Machine-learning estimates, not calculations

Compound & Symmetry & Case & Method & Result \\
\hline
molybdenite (molybdenum(IV) sulfide) & P6$_3$/mmc, #194 & iodine–germanium defect pair ($\mathrm{I_{S}}$–$\mathrm{Ge_{Mo}}$) & ML-estimated HSE06 & binding energy E$_b$ for ($\mathrm{Ge_{Mo}}$–$\mathrm{I_{S}}$)$^{0}$ formed from $\mathrm{Ge_{Mo}}^{-1}$ + $\mathrm{I_{S}}^{+1}$ (positive = bound) 0.62 eV \\
gallium(III) nitride & - & silicon–sodium defect pair ($\mathrm{Si_{Ga}}$–$\mathrm{Na_{Ga}}$) & ML-predicted HSE06 & binding energy E$_b$ for Fermi level at the conduction band minimum (positive = bound) 1.12 eV \\
aluminum nitride & - & tin–calcium defect pair ($\mathrm{Sn_{Al}}$–$\mathrm{Ca_{Al}}$) & ML-HSE06 & binding energy E$_b$ for ($\mathrm{Ca_{Al}}$–$\mathrm{Sn_{Al}}$)$^{+1}$ formed from $\mathrm{Ca_{Al}}^{0}$ + $\mathrm{Sn_{Al}}^{+1}$ (positive = bound) 0.16 eV \\
silicon & - & lithium–scandium defect pair ($\mathrm{Li_{i}}$–$\mathrm{Sc_{Si}}$) & ML-estimated HSE06 & binding energy E$_b$ for Fermi level in the middle of the gap (positive = bound) 0.72 eV \\
ferroelectric orthorhombic hafnium dioxide & - & lanthanum–boron defect pair ($\mathrm{La_{Hf}}$–$\mathrm{B_{Hf}}$) & ML-estimated HSE06 & binding energy E$_b$ for ($\mathrm{B_{Hf}}$–$\mathrm{La_{Hf}}$)$^{-2}$ formed from $\mathrm{B_{Hf}}^{-1}$ + $\mathrm{La_{Hf}}^{-1}$ (positive = bound) 0.6 eV \\
4H-SiC & P63mc & vanadium (V, which isn't a vacancy) on Si's site next to interstitial Fe & surrogate HSE06 & binding energy E$_b$ for neutral pair from neutral constituents (positive = bound) 1.54 eV \\
2H-tungsten disulphide & - & tin–rhenium defect pair ($\mathrm{Sn_{W}}$–$\mathrm{Re_{W}}$) & estimated HSE06 & binding energy E$_b$ for neutral pair from neutral constituents (positive = bound) 1.31 eV \\
β-silicon nitride & - & yttrium–boron defect pair ($\mathrm{Y_{Si}}$–$\mathrm{B_{Si}}$) & ML-HSE06 & binding energy E$_b$ for Fermi level at the valence band maximum (positive = bound) 1.33 eV \\
zinc-blende CdTe & F-43m & N on Te's site next to interstitial H & surrogate HSE06 & binding energy E$_b$ for Fermi level at the conduction band minimum (positive = bound) 1.41 eV \\
bixbyite indium sesquioxide & Ia$\bar{3}$, #206 & tellurium–carbon defect pair ($\mathrm{Te_{O}}$–$\mathrm{C_{O}}$) & ML-HSE06 & binding energy E$_b$ for ($\mathrm{C_{O}}$–$\mathrm{Te_{O}}$)$^{+6}$ formed from $\mathrm{C_{O}}^{+6}$ + $\mathrm{Te_{O}}^{0}$ (positive = bound) 0.48 eV \\
InGaZnO4 & P2/m & Na on In's site next to W on In's site, an ordered alloy & surrogate HSE06 & binding energy E$_b$ for ($\mathrm{Na_{In}}$–$\mathrm{W_{In}}$)$^{+1}$ formed from $\mathrm{Na_{In}}^{-2}$ + $\mathrm{W_{In}}^{+3}$ (positive = bound) 2.33 eV \\
rhombohedral lanthanum aluminum oxide & - & vacancy–zirconium defect pair ($\mathrm{V_{O}}$–$\mathrm{Zr_{Al}}$) & ML-predicted HSE06 & binding energy E$_b$ for ($\mathrm{Zr_{Al}}$–$\mathrm{V_{O}}$)$^{+2}$ formed from $\mathrm{Zr_{Al}}^{+1}$ + $\mathrm{V_{O}}^{+1}$ (positive = bound) -0.07 eV \\
diamond-cubic Ge & Fd-3m & interstitial Cr next to interstitial O & ML-estimated HSE06 & binding energy E$_b$ for neutral pair from neutral constituents (positive = bound) 0.57 eV \\
hexagonal La2O3 & P-3m1 & Fe on La's site next to a vacancy of La & ML-HSE06 & binding energy E$_b$ for ($\mathrm{Fe_{La}}$–$\mathrm{V_{La}}$)$^{-6}$ formed from $\mathrm{Fe_{La}}^{-3}$ + $\mathrm{V_{La}}^{-3}$ (positive = bound) -0.8 eV \\
h-BN & P63/mmc & B on N's site next to Y on B's site & surrogate HSE06 & binding energy E$_b$ for ($\mathrm{B_{N}}$–$\mathrm{Y_{B}}$)$^{+1}$ formed from $\mathrm{B_{N}}^{0}$ + $\mathrm{Y_{B}}^{+1}$ (positive = bound) 2.3 eV \\
baddeleyite (zirconium oxide) & - & rhenium–silver defect pair ($\mathrm{Re_{Zr}}$–$\mathrm{Ag_{Zr}}$) & ML-HSE06 & binding energy E$_b$ for ($\mathrm{Ag_{Zr}}$–$\mathrm{Re_{Zr}}$)$^{0}$ formed from $\mathrm{Ag_{Zr}}^{-3}$ + $\mathrm{Re_{Zr}}^{+3}$ (positive = bound) 2.13 eV \\
zircon-type hafnium orthosilicate & - & nitrogen–gallium defect pair ($\mathrm{N_{O}}$–$\mathrm{Ga_{Hf}}$) & estimated HSE06 & binding energy E$_b$ for ($\mathrm{Ga_{Hf}}$–$\mathrm{N_{O}}$)$^{+2}$ formed from $\mathrm{Ga_{Hf}}^{0}$ + $\mathrm{N_{O}}^{+2}$ (positive = bound) 2.88 eV \\
HZO & Pc, #7 & yttrium–tungsten defect pair ($\mathrm{Y_{Zr}}$–$\mathrm{W_{Zr}}$), ordered alloy & estimated HSE06 & binding energy E$_b$ for ($\mathrm{W_{Zr}}$–$\mathrm{Y_{Zr}}$)$^{-4}$ formed from $\mathrm{W_{Zr}}^{-3}$ + $\mathrm{Y_{Zr}}^{-1}$ (positive = bound) -0.28 eV \\
indium(III) phosphide & - & copper–vacancy defect pair ($\mathrm{Cu_{i}}$–$\mathrm{V_{In}}$) & surrogate HSE06 & binding energy E$_b$ for Fermi level at the conduction band minimum (positive = bound) 1.82 eV \\
beta-Ga2O3 & C2/m & N on O's site next to Sc on Ga's site & ML-estimated HSE06 & binding energy E$_b$ for ($\mathrm{N_{O}}$–$\mathrm{Sc_{Ga}}$)$^{+1}$ formed from $\mathrm{N_{O}}^{+1}$ + $\mathrm{Sc_{Ga}}^{0}$ (positive = bound) -0.24 eV \\
α-quartz silicon dioxide & - & lithium–germanium defect pair ($\mathrm{Li_{i}}$–$\mathrm{Ge_{Si}}$) & estimated HSE06 & binding energy E$_b$ for ($\mathrm{Ge_{Si}}$–$\mathrm{Li_{i}}$)$^{-1}$ formed from $\mathrm{Ge_{Si}}^{0}$ + $\mathrm{Li_{i}}^{-1}$ (positive = bound) 2.65 eV \\
tetragonal strontium titanium oxide & - & hydrogen–lutetium defect pair ($\mathrm{H_{i}}$–$\mathrm{Lu_{Ti}}$) & ML-predicted HSE06 & binding energy E$_b$ for neutral pair from neutral constituents (positive = bound) 3 eV \\
ceria (cerium(IV) oxide) & Fm$\bar{3}$m, #225 & calcium–barium defect pair ($\mathrm{Ca_{Ce}}$–$\mathrm{Ba_{Ce}}$) & surrogate HSE06 & binding energy E$_b$ for ($\mathrm{Ba_{Ce}}$–$\mathrm{Ca_{Ce}}$)$^{-4}$ formed from $\mathrm{Ba_{Ce}}^{-2}$ + $\mathrm{Ca_{Ce}}^{-2}$ (positive = bound) -0.16 eV \\
sinoite (disilicon dinitride oxide) & - & titanium–lanthanum defect pair ($\mathrm{Ti_{Si}}$–$\mathrm{La_{Si}}$) & ML-HSE06 & binding energy E$_b$ for ($\mathrm{La_{Si}}$–$\mathrm{Ti_{Si}}$)$^{-2}$ formed from $\mathrm{La_{Si}}^{-1}$ + $\mathrm{Ti_{Si}}^{-1}$ (positive = bound) -0.37 eV \\